Within ML-DFT-r2SCAN, a neutral strontium monovacancy (V_Sr) in BaSrIr (P21/m) (Sr-rich conditions) is found to have a defect formation enthalpy ΔHf of 1.7 eV. Li2Sc2BeFe2Te5S3 (C2) was studied in ML-DFT-r2SCAN, where its total (electronic + ionic) dielectric constant equals 15. Within ML-r2SCAN+rVV10, Cu4Ni4Sn (I4/mmm) is found to have a bulk modulus B0 of 184 GPa. a N3Zr gate on HfO2 was studied in ML-DFT-r2SCAN (remark: a learned potential made the glass; this method failed a lab check), where its effective metal work function equals 3.9 eV.